Y3TaO7(110) [C2221] covered by NbRh3(110) [Pm-3m] was studied in ML-r²SCAN+rVV10, where its shortest distance across the interface equals 1.95 Å. AlPt5Zr (P4/mmm, #123) was studied in ML-r2SCAN, where its ε2^inter(0.75 eV) equals 11.3. Within ML-r2SCAN, RhNi3Hf2 (P63/mmc, #194) is found to have an E_coh with spin-orbit coupling of 5.77 eV atom⁻¹. Within ML-r2SCAN, MnYSrN4 (P21/m, #11) is found to have a band gap pressure coefficient of 2 meV/GPa.